Machine-learning estimates, not calculations

Formula & Symmetry & System & Functional & Result \\
\hline
m-zirconium oxide & - & lanthanum-on-zirconium substitution complexed with a vanadium interstitial defect & ML-predicted HSE06 & binding energy of the complex (positive = bound) for La$_{Zr}^{-}$ + vanadium$_{i}^{+}$ -> (La$_{Zr}$–vanadium$_{i}$)$^{0}$ 0.53 eV \\
bixbyite scandium(III) oxide & - & magnesium-on-scandium substitution complexed with a beryllium interstitial defect & ML-predicted HSE06 & binding energy of the complex (positive = bound) for Mg$_{Sc}^{-}$ + Be$_{i}^{0}$ -> (Mg$_{Sc}$–Be$_{i}$)$^{-}$ 0.27 eV \\
HfO2 & Pca21 & K on Hf's site next to Ti on Hf's site & estimated HSE06 & binding energy of the complex (positive = bound) for neutral defects 0.91 eV \\
rutile (titania) & - & lutetium-on-titanium substitution complexed with a potassium interstitial defect & ML-predicted HSE06 & binding energy of the complex (positive = bound) for Fermi energy at mid-gap 0.02 eV \\
zinc-blende InP & F-43m & Be on In's site next to Li on In's site & estimated HSE06 & binding energy of the complex (positive = bound) for Be$_{In}^{-}$ + Li$_{In}^{0}$ -> (Be$_{In}$–Li$_{In}$)$^{-}$ 0.3 eV \\
4H-silicon carbide & - & chlorine-on-carbon substitution complexed with a selenium-on-silicon substitution & ML-predicted HSE06 & binding energy of the complex (positive = bound) for Cl$_{C}^{+}$ + Se$_{Si}^{+}$ -> (Cl$_{C}$–Se$_{Si}$)$^{2+}$ 1.81 eV \\
α-aluminium oxide & - & zinc-on-aluminum substitution complexed with an iron interstitial defect & surrogate HSE06 & binding energy of the complex (positive = bound) for Zn$_{Al}^{-}$ + Fe$_{i}^{2+}$ -> (Zn$_{Al}$–Fe$_{i}$)$^{+}$ 1.29 eV \\
IGZO (InGaZnO$_{4}$) & P2/m & aluminum-on-gallium substitution complexed with a zirconium-on-indium substitution, an ordered alloy & surrogate HSE06 & binding energy of the complex (positive = bound) for neutral defects 0.05 eV \\